Estimated by a model fitted to DFT

C (space group Fd-3m), interstitial Cl next to interstitial H | surrogate HSE06 | pair binding energy (Cl_i(+1) + H_i(+1) → Cl_i–H_i(+2)): 0.06 eV
silicon, complex of I replacing a Si atom and a Se_Si substitution | ML-estimated HSE06 | energy gain upon I_Si(0) + Se_Si(0) → I_Si–Se_Si(0): 1.84 eV
m-hafnium oxide, indium-on-hafnium substitution complexed with vanadium at an interstitial site | ML-HSE | Eb for (In_Hf–vanadium_i) (q = 0) from In_Hf (q = -1) + vanadium_i (q = +1) (positive means attraction): 0.57 eV
ZB GaAs, Ga on the As sublattice paired with Al at a site normally held by Ga at nearest-neighbour distance | ML-estimated HSE06 | binding energy (positive if they attract) (Fermi level at mid-gap): 0.1 eV
zircon-type HfSiO4, titanium substituting for hafnium beside magnesium in place of one silicon atom | surrogate HSE06 | binding energy evaluated at mid-gap: 0.56 eV
zinc-blende ZnSe, F_Se-Fe_i complex | ML-predicted HSE06 | E_B (neutral): 0.89 eV
rutile SnO2, Ba_Sn-Mg_Sn complex | ML-predicted HSE06 | binding energy for Ba_Sn(-1) + Mg_Sn(-1) → Ba_Sn–Mg_Sn(-2): 1.22 eV
hexagonal La2O3, complex of Re replacing a La atom and Ti at a La site | estimated HSE06 | fixed-charge binding energy (q = +5): 0.18 eV
germanium, complex of a Co_i interstitial and a Na_i interstitial | ML-HSE06 | binding energy at E_F = mid-gap: -0.17 eV
h-BN (space group P63/mmc), N vacancy in the first coordination shell of a single Na interstitial | surrogate HSE06 | binding energy (positive if they attract) (v_N(-1) + Na_i(-1) → v_N–Na_i(-2)): 2.56 eV
θ-Al2O3, Y on Al's site next to interstitial H | ML-predicted HSE06 | neutral binding energy: 0.15 eV
wurtzite AlN, manganese in place of one aluminum atom beside substitutional barium on the aluminum sublattice | surrogate HSE06 | binding energy (positive if they attract) (Ba_Al(0) + Mn_Al(+1) → Ba_Al–Mn_Al(+1)): 1.02 eV
2H-MoS2 (space group P63/mmc), Ga replacing a S atom paired with P substituting for Mo | ML-HSE06 | pair binding energy (Ga_S(0) + P_Mo(-1) → Ga_S–P_Mo(-1)): 0.75 eV
wurtzite GaN, Ag on Ga's site next to La on Ga's site | ML-HSE06 | pair binding energy at total charge -2: 0.15 eV
sinoite (Si2N2O), C-on-O substitution directly beside Se at a site normally held by O | estimated HSE06 | binding energy associated with C_O(0) + Se_O(+1) → C_O–Se_O(+1): 1.19 eV
beta-Si3N4, Zr_Si substitutional defect in the first coordination shell of C occupying one N site | ML-predicted HSE06 | binding energy (positive if they attract) (Fermi level at the valence band's top): -0.3 eV
4H-SiC, nearest-neighbor pair of an extra, interstitial H atom and Pt substituting for Si | surrogate HSE06 | energy lowering upon pairing, Pt_Si(0) + H_i(+1) → Pt_Si–H_i(+1): 1.07 eV
2H-WS2 (space group P63/mmc), complex of Mo replacing a W atom and Ta replacing a W atom | ML-HSE06 | binding energy (attraction positive) for Mo_W(0) + Ta_W(-1) → Mo_W–Ta_W(-1): -0.16 eV
Hf0.5Zr0.5O2 in hafnia's polar orthorhombic form, with Hf and Zr in alternate (001) planes, substitutional Li on the Zr site with Y at a site normally held by Hf as its nearest neighbour | ML-HSE06 | reaction energy gain for Li_Zr(-3) + Y_Hf(-1) → Li_Zr–Y_Hf(-4): -0.33 eV
low quartz (SiO2), Be_Si-Y_Si pair | estimated HSE06 | binding energy (positive if they attract) (Be_Si(-1) + Y_Si(-1) → Be_Si–Y_Si(-2)): 0.38 eV
zircon, ZrSiO4, P_Zr-Ta_Si complex | estimated HSE06 | energy lowering upon pairing, P_Zr(-1) + Ta_Si(+1) → P_Zr–Ta_Si(0): 1.51 eV
cubic Y2O3, Ti on Y's site next to Zr on Y's site | ML-HSE06 | energy lowering upon pairing, Ti_Y(-1) + Zr_Y(0) → Ti_Y–Zr_Y(-1): 0.3 eV
tetragonal SnO, nearest-neighbour pair of a single Na atom replacing Sn and P on the O sublattice | surrogate HSE06 | complex binding energy, Na_Sn(-1) + P_O(-1) + 2 h⁺ → Na_Sn–P_O(0): 0.58 eV
β-Ga2O3, complex of chlorine in place of one oxygen atom and niobium in place of one gallium atom | surrogate HSE06 | energy lowering upon pairing, Cl_O(+1) + Nb_Ga(+2) → Cl_O–Nb_Ga(+3): -1 eV
B1 MgO, vacancy left by a missing O atom directly beside Se occupying one O site | surrogate HSE06 | reaction energy gain for Se_O(0) + v_O(0) → Se_O–v_O(0): 0.45 eV
cubic BAs (space group F-43m), single Be interstitial and one Hf atom in place of a host B atom side by side | surrogate HSE06 | charge-conserving binding energy for Hf_B(+1) + Be_i(0) → Hf_B–Be_i(+1): 0.29 eV
InGaZnO4 (space group P2/m), La atom occupying an In site paired with interstitial O, an ordered alloy | surrogate HSE06 | binding energy (Fermi level at mid-gap): 0.3 eV
zinc-blende InP, complex of Sn in place of one In atom and a Li atom at an interstitial site | surrogate HSE06 | binding energy evaluated at mid-gap: -0.35 eV
zinc-blende CdTe (space group F-43m), complex of Ga at a site normally held by Cd and the C_Te substitutional defect at nearest-neighbour separation | ML-predicted HSE06 | binding energy (positive if they attract) (C_Te(0) + Ga_Cd(+1) → C_Te–Ga_Cd(+1)): 0.2 eV
rhombohedral perovskite LaAlO3, N on the O sublattice immediately neighbouring interstitial Fe | ML-HSE06 | binding energy when E_F lies at the valence band's top: -1.63 eV
zinc-blende GaP (space group F-43m), single P vacancy paired with an extra Ga atom between lattice sites at nearest-neighbour distance | ML-HSE06 | binding energy for E_F pinned at mid-gap: 2.63 eV
quartz-type GeO2, single Mg atom replacing Ge paired with N on the O sublattice at nearest-neighbour distance | ML-estimated HSE06 | complex binding energy for total charge +2: 3.64 eV